Estimates for ideal, clean interfaces

{"compound": "F-43m CdTe(100) on R-3 Y6WO12(01-12)", "method": "ML-predicted r2SCAN+rVV10", "work of separation [J/m²]": 0.82}
{"compound": "tetragonal Pt2Si (112) on a CaCu5-type ThIr5 (10-10) substrate", "method": "ML-predicted r2SCAN+rVV10", "work of separation [J/m²]": 3.54}
{"compound": "cubic LaPt2 (110) on a hexagonal GaN (11-20) substrate", "method": "ML-predicted r2SCAN+rVV10", "remark": "this method failed a lab check: work of separation", "work of separation [J/m²]": 2.1}
{"compound": "trigonal TiSe2 (0001) on a hexagonal LiO (10-12) substrate", "method": "ML-predicted r2SCAN+rVV10", "remark": "this method failed a lab check: work of separation", "work of separation [J/m²]": 0.49}
{"compound": "rutile-type IrO2 (101) on a ζ-Fe2N-type W2C (010) substrate", "method": "ML-predicted r2SCAN+rVV10", "work of separation [J/m²]": 4.36}
{"compound": "cubic SrTe (100) on a tetragonal K2PdCl4 (001) substrate", "method": "ML-predicted r2SCAN+rVV10", "work of separation [J/m²]": 0.24}
{"compound": "cubic CoSi (110) on a B1 ThSe (100) substrate", "method": "ML-predicted r2SCAN+rVV10", "work of separation [J/m²]": 2.39}
{"compound": "Sb (0001) deposited on TaN-terminated TaN (10−11) (tungsten carbide structure)", "method": "ML-predicted r2SCAN+rVV10", "remark": "this method has passed no lab check, and failed one on pairs that react", "work of separation [J/m²]": 1.47}
{"compound": "tetragonal CuAu (101) on a cubic Ag2MoO4 (111) substrate", "method": "ML-predicted r2SCAN+rVV10", "remark": "this method failed a lab check: work of separation", "work of separation [J/m²]": 1.1}
{"compound": "hexagonal CrSi2 (10-10) on an orthorhombic SiS2 (010) substrate", "method": "ML-predicted r2SCAN+rVV10", "work of separation [J/m²]": 1.04}
{"compound": "V (110) deposited on B-terminated YB2 (0001) (aluminium diboride type)", "method": "ML-predicted r2SCAN+rVV10", "remark": "this method has passed no lab check, and failed one on pairs that react", "work of separation [J/m²]": 7.02}
{"compound": "Na (110) deposited on KMgF3 (110) (cubic perovskite type)", "method": "ML-predicted r2SCAN+rVV10", "remark": "this method failed a lab check: a work of adhesion's change between two substrates", "work of separation [J/m²]": 0.39}
{"compound": "trigonal MgAl2C2 (0001) on a trigonal TiS2 (0001) substrate", "method": "ML-predicted r2SCAN+rVV10", "work of separation [J/m²]": 1.42}
{"compound": "Pm-3m PrB6(111) on Fm-3m RbBr(100)", "method": "ML-predicted r2SCAN+rVV10", "remark": "this method failed a lab check: work of separation", "work of separation [J/m²]": 0.36}
{"compound": "tetragonal MgF2 (110) on an orthorhombic Ca3SiO (100) substrate", "method": "ML-predicted r2SCAN+rVV10", "work of separation [J/m²]": 0.92}
{"compound": "tetragonal PdHg (101) on a zircon-type ZrSiO4 (110) substrate", "method": "ML-predicted r2SCAN+rVV10", "remark": "this method failed a lab check: work of separation", "work of separation [J/m²]": 0.54}
{"compound": "tetragonal Mo3B2 (110) on a tetragonal SrNb4O6 (001) substrate", "method": "ML-predicted r2SCAN+rVV10", "work of separation [J/m²]": 1.96}
{"compound": "Fm-3m CoSi2(111) on R-3m RbLuSe2(10-14)", "method": "ML-predicted r2SCAN+rVV10", "remark": "this method failed a lab check: work of separation", "work of separation [J/m²]": 0.64}
{"compound": "cubic LaH2 (111) on a tetragonal Ni3P (110) substrate", "method": "ML-predicted r2SCAN+rVV10", "work of separation [J/m²]": 2.24}
{"compound": "Pm-3m Ni3Ge(100) on P63/mmc Cr2AlC(0001)", "method": "ML-predicted r2SCAN+rVV10", "work of separation [J/m²]": 5.81}
{"compound": "C11b TaNi2 (110) on a cubic Si (111) substrate", "method": "ML-predicted r2SCAN+rVV10", "remark": "this method failed a lab check: work of separation", "work of separation [J/m²]": 3.71}
{"compound": "D8m W5Si3 (101) on a cubic Fe (110) substrate", "method": "ML-predicted r2SCAN+rVV10", "work of separation [J/m²]": 4.8}
{"compound": "orthorhombic PdGe (101) on a rhombohedral RbTmO2 (10-11) substrate", "method": "ML-predicted r2SCAN+rVV10", "remark": "this method failed a lab check: work of separation", "work of separation [J/m²]": 0.63}
{"compound": "Im-3m W(110) on Fd-3m ZnRh2O4(111)", "method": "ML-predicted r2SCAN+rVV10", "remark": "this method failed a lab check: work of separation", "work of separation [J/m²]": 3.06}